Estimates, from a fitted model

ML-estimated lattice parameter a [angstroms]
CdMnS2 [P-3m1], 4.031
POs$_{5}$N$_{2}$ [I4/mcm, tetragonal], 5.083
Ti$_{3}$NiCs [P6$_{3}$/mmc, hexagonal], 5.567
YOI [P4/nmm], 3.957
CsEuMn4As4 [P4/mmm], 4.252
Nb$_{0.17}$Mo$_{0.68}$IrSb [F-43m, cubic], 6.75
YAl$_{2}$O$_{4}$Cl [P4/mmm, tetragonal], 5.374
MoTl$_{2}$Se$_{4}$ [I-42m, tetragonal], 8.38
MnSr$_{2}$H$_{6}$ [P-3m1, trigonal], 6.39
Ba$_{0.43}$Sc$_{2}$Hg$_{0.57}$O$_{4}$ [Fd-3m, cubic], 10.46
HGeBO4 [I-4], 4.861
TiFe$_{0.19}$Pt$_{1.81}$Al [Fm-3m, cubic], 6.97
Sc$_{2}$CoS$_{4}$ [Fd-3m, cubic], 10.66
Mo$_{2}$Rb$_{3}$ClO$_{7}$ [P6$_{3}$/mmc, hexagonal], 7.02
Sc0.2Dy0.8VO4 [I41/amd], 7.25
InAl$_{2}$Ru$_{3}$Ho$_{3}$ [P-62m, hexagonal], 7.96